# A fitted model's guesses for known or invented materials (not first-principles results)

NaSrGaTeO6 in I-4 by ML-DD-r2SCANH with spin-orbit coupling => predicted band gap 4.1 eV
CaV gate electrode on amorphous HfO2 by ML-r2SCAN (remark: a learned potential made the glass; this method failed a lab check) => EWF 3.3 eV
amorphous Cu48Ti20Ta20Nb12 by ML-r2SCAN (remark: a learned potential made the glass; the modulus is about 15% above a fully relaxed glass's) => elastic modulus 108 GPa
KNa2Si3H15 in P-1 by ML-r2SCAN => effective mass of electrons 0.8 m0
W3Tc gate electrode on amorphous Al2O3 by ML-r2SCAN (remark: a learned potential made the glass; this method failed a lab check) => EWF 4.1 eV
Ba2Si5N8 in Pmn2_1, phosphorus-on-silicon substitution (P_{Si}) by ML-r2SCAN with HSE06 band edges (remark: further charges may be stable) => transition level ε(0/+) measured from the VBM 3.9 eV
Y3InC in Pm-3m, neutral In vacancy, In-rich by ML-r2SCAN => energy of formation 4.0 eV
Ti(OH)Cl in Pnma by ML-r2SCAN+U+rVV10 => effective mass of a hole (m*_h) 4 m0
FeSi in P2_13, Fe–Si exchange defect, charge: 0 by ML-r2SCAN => ΔE for site exchange of a nearby atom pair 2.6 eV
Al0.0625Ga0.9375As0.4375Sb0.5625/In0.5Al0.1875Ga0.3125As heterojunction (substrate: InP(110)) by ML-HSE06 with spin–orbit coupling (remark: this method failed a lab check) => valence band offset ΔE_v (positive if lower in In0.5Al0.1875Ga0.3125As) 0.5 eV
a-Pb–Mg–Al–O (23 at.% Pb, 16.8 at.% Mg, 8.2 at.% Al and 52 at.% O) by ML-r2SCAN+rVV10 (remark: a learned potential made the glass) => elastic modulus 54 GPa
NiSi2(110)–single-layer WSSe (Se side down) interface by ML-r2SCAN+rVV10 with HSE06 band edges (remark: this method failed a lab check) => electron Schottky barrier 1.5 eV
Li2TeI6 in R-3, (0001) surface, from the bulk band edges by ML-r2SCAN+rVV10 => ionisation energy 6.4 eV
cubic CeO2(111) grown on rhombohedral Sb2Te2Se(0001) by ML-r2SCAN+rVV10 with HSE06 band edges => valence band offset ΔE_v (positive if lower in Sb2Te2Se) -2.4 eV
C28H16Cu2F8N2O10 in P-1 by ML-r2SCAN+rVV10 => effective mass of electrons 18 m0
Cs5Mo4SbO16 in P-1 by ML-r2SCAN => ΔH_f -2.2 eV atom⁻¹